Machine-learning estimates, not calculations

- rhombohedral Ga2O3 (10-11) with a BaNiO3 (11-20) overlayer: estimated r2SCAN+rVV10 work of interfacial separation 0.99 J/m^2
- RbLaO2 (0001) with a Ta5Si3 (110) overlayer: estimated r2SCAN+rVV10 (remark: this method failed a lab check: work of separation) work of interfacial separation 0.52 J/m^2
- P-31c Ti3O(10-10) on P-31m Ta2N(10-10): estimated r2SCAN+rVV10 work of interfacial separation 5.69 J/m^2
- P-6m2 TaN(11-20) on C2/c BiO2(111): estimated r2SCAN+rVV10 (remark: this method failed a lab check: work of separation) work of interfacial separation 6.06 J/m^2
- cubic ZnS (110) with a Rh2O3 (100) overlayer: estimated r2SCAN+rVV10 work of interfacial separation 1.01 J/m^2
- Ir (111) with a Ti9Se2 (100) overlayer: estimated r2SCAN+rVV10 work of interfacial separation 5.63 J/m^2
- Cmcm NaAlF4(010) on F-43m AlSb(110): estimated r2SCAN+rVV10 work of interfacial separation 0.18 J/m^2
- CaNb2O6 (100) with a Nb2C (011) overlayer: estimated r2SCAN+rVV10 (remark: this method failed a lab check: work of separation) work of interfacial separation 1.37 J/m^2
- MoC (10-10) with an Ir (100) overlayer: estimated r2SCAN+rVV10 work of interfacial separation 5.48 J/m^2
- BeO (10-10) with a CrB (021) overlayer: estimated r2SCAN+rVV10 (remark: this method failed a lab check: work of separation) work of interfacial separation 1.23 J/m^2
- P21/c PrCuS2(001) on Pnma CuSbS2(001): estimated r2SCAN+rVV10 work of interfacial separation 0.5 J/m^2
- Fd-3m C(110) on P213 FeSi(110): estimated r2SCAN+rVV10 work of interfacial separation 4.23 J/m^2
- RbTbS2 (10-14) with a Rh (110) overlayer: estimated r2SCAN+rVV10 (remark: this method failed a lab check: work of separation) work of interfacial separation 1.81 J/m^2
- YCrO3 (100) with a CsBr (110) overlayer: estimated r2SCAN+rVV10 work of interfacial separation 0.59 J/m^2
- In (110) with a TiO (201) overlayer: estimated r2SCAN+rVV10 work of interfacial separation 1.69 J/m^2
- interface between Be (0001) and Ta2Si (101): estimated r2SCAN+rVV10 (remark: this method has passed no lab check, and failed one on pairs that react) work of separation (WoS) 3.59 J/m^2
- AgCuS (110) with a SrN6 (011) overlayer: estimated r2SCAN+rVV10 work of interfacial separation 0.42 J/m^2
- Cr (110) with a Ta (110) overlayer: estimated r2SCAN+rVV10 work of interfacial separation 4.32 J/m^2
- Ho2O2Se (0001) with a Zr (10-10) overlayer: estimated r2SCAN+rVV10 (remark: this method failed a lab check: work of separation) work of interfacial separation 2.31 J/m^2
- F-43m ZnSe(110) on Pnma Sb2Se3(101): estimated r2SCAN+rVV10 work of interfacial separation 0.26 J/m^2
- Ba2Nb5O9 (001) with a tetragonal MoO2 (100) overlayer: estimated r2SCAN+rVV10 work of interfacial separation 1.88 J/m^2
- Cu2ZnSnS4 (100) with a Sr3Ti2O7 (001) overlayer: estimated r2SCAN+rVV10 work of interfacial separation 0.34 J/m^2
- YCu5 (10-10) with a Nb2C (100) overlayer: estimated r2SCAN+rVV10 work of interfacial separation 3.46 J/m^2
- interface between Cd (0001) and Ti5Si3 (10−10): estimated r2SCAN+rVV10 (remark: this method has passed no lab check, and failed one on pairs that react) work of separation (WoS) 1.68 J/m^2
- GaAs (100) with a Cu3TaSe4 (100) overlayer: estimated r2SCAN+rVV10 work of interfacial separation 0.99 J/m^2
- Pm-3m ThRh3(100) on Pnma NiSi(011): estimated r2SCAN+rVV10 work of interfacial separation 4.97 J/m^2
- P63/mmc Cd(0001) on I-42d CuAlTe2(001): estimated r2SCAN+rVV10 (remark: this method failed a lab check: work of separation) work of interfacial separation 0.36 J/m^2
- tetragonal MoO2 (001) with a V3Ge (100) overlayer: estimated r2SCAN+rVV10 work of interfacial separation 3.68 J/m^2
- Fm-3m ZrB12(110) on I4/mmm TiAl3(112): estimated r2SCAN+rVV10 work of interfacial separation 3.62 J/m^2
- Pm-3n Nb3Te(111) on Cmcm ZrSi(001): estimated r2SCAN+rVV10 work of interfacial separation 3 J/m^2
- GdTaO4 (001) with a WO3 (001) overlayer: estimated r2SCAN+rVV10 work of interfacial separation 0.79 J/m^2
- LaOBr (001) with a MnAl (001) overlayer: estimated r2SCAN+rVV10 (remark: this method failed a lab check: work of separation) work of interfacial separation 0.39 J/m^2